ML-r2SCAN+rVV10 with HSE06 band edges predicts that a selenium vacancy defect (Vac(Se)) in Ag2AlGaSe4 [I-4] (remark: further charges may be stable) has a (0/−) acceptor level above the valence band of 1.5 eV.
ML-HSE06 hybrid DFT predicts that Cd6Nd2Se9 [P-31m] has an ε∞ of 7.8.
ML-r2SCAN+rVV10 gives BaCdMgSe3 [Cmcm] an electron band mass of 0.3 m_e.
ML-r2SCAN+rVV10 predicts that F6MgPd [R-3] has a K0 of 45 GPa.
an ML model of a calculation of effective masses (r2SCAN on HSE06's structure, without spin-orbit coupling) predicts that AsSe2Te [P1] has a mean hole effective mass mh* of 1.0 m_e.
ML-HSE06 hybrid DFT predicts that a (01-11)-oriented surface of Gd2O2S (gadox) [P-3m1] (from the bulk band edges) has an ionization energy of 6.1 eV.
ML-r2SCAN meta-GGA predicts that Bi4Cd2Ge4La7ScZn14 [P-3m1] has a modulus of rigidity (G) of 36 GPa.
ML-r2SCAN with HSE06 band edges gives the Pt3Ga/c-BN(110) contact (remark: this method failed a lab check) a Schottky barrier to the conduction band of 2.9 eV.
ML-r2SCAN with HSE06's shift gives amorphous Sn61Si26Hf7In6 oxide (remark: a learned potential made the glass; this method failed a lab check) a predicted Tauc-plot optical bandgap of 3.0 eV.
ML-r2SCAN meta-GGA predicts that CrMg2S8V3 [R-3m] has a K0 of 86 GPa.
ML-r2SCAN with hybrid band edges predicts that 4H-SiC with an Al0.7Dy0.3O1.5 overlayer (remark: a learned potential made the glass; this method failed a lab check; 4f levels left out) has a conduction band offset of Al0.7Dy0.3O1.5 with respect to 4H-SiC of 0.8 eV.
ML-DFT (PBEsol) predicts that Cr2C [P-31m] has an E_f of -0.1 eV/atom.
ML-r2SCAN+rVV10 gives antimony(0001) in contact with cobalt monosilicide (001) (remark: this method failed a lab check) a reversible work per unit area to separate the interface into two free surfaces of 1.2 J m-2.
an ML model of a dielectric-dependent hybrid with spin–orbit coupling gives the interface of calcium stannate with lead zirconate, strained to SrZr0.75Ti0.25O3 (001) (remark: this method failed a lab check) a conduction band offset of PbZrO3 with respect to CaSnO3 of 0.4 eV.
ML-r2SCAN+rVV10 with HSE06 band edges gives Pm-3m Fe4N(110) on Fm-3m Na2S(110), fit 2 (remark: this method failed a lab check) a Schottky barrier to the conduction band of 0.7 eV.
ML-r2SCAN+rVV10 predicts that the Hg–Mg antisite pair in CdHg2MgSe4 [I-42m] (charge: 0) has a defect formation energy E_form of a closely spaced antisite pair of 0.0 eV.